an ML model of the study of a defect (r2SCAN, against HSE06's band edges, with one trapped carrier's self-interaction removed) predicts that the point defect Na_{Al} in GaAlAs₂ [Pmc2₁] (remark: further charges may be stable) has a defect formation energy at mid-gap under the most favorable growth conditions of 1.79 eV.
ML-r2SCAN with hybrid band edges gives the 4H-SiC/a-ZrVO₃ interface (remark: a learned potential made the glass; this method failed a lab check) an Ec(ZrVO₃) - Ec(4H-SiC) of -0.17 eV.
ML-r2SCAN+rVV10 with HSE06 band edges gives ML SnSe/Os (10-10) (remark: this method failed a lab check) a φBn of 0.55 eV.
ML-r2SCAN+rVV10 with HSE06 band edges predicts that ML WSSe (S side down)/Au (110) (remark: this method failed a lab check) has a φBn of 0.48 eV.
ML-r2SCAN predicts that Sr₁₄Np₃N₁₄O₇F₈ [Pnma] has an estimated VBM–CBM gap of 0.34 eV.
ML-HSE06 predicts that Y₂AuAs [Fm-3m] has an estimated VBM–CBM gap of 0.00 eV.
ML-r2SCAN predicts that KBaSnTaO₆(211) surface [F-43m] has a surface energy γ of 1.45 J/m^2.
ML-HSE06 gives the (021) surface of CsRb2PaS4 [C2/m] (from the bulk band edges) an ionisation energy of 4.60 eV.
ML-r2SCAN+rVV10 with HSE06 band edges predicts that Nd on Sn's site in TiSnO3 [P21/m] (in the growth that favours it most) (remark: further charges may be stable) has a defect formation energy at mid-gap of 0.97 eV.
ML-r2SCAN predicts that Al₂Ag₂O₂SeS [P4mm] has an electronic dielectric constant of 5.70.
ML-r2SCAN predicts that Mn3Si4 [P-1] has a bulk modulus B0 of 146 GPa.
ML-r2SCAN+rVV10 gives amorphous Sn-Si-Ge-Te (26 at.% Si, 25 at.% Ge and 10 at.% Te, balance Sn) (remark: a learned potential made the glass) a mass density of 5.25 g/cm³.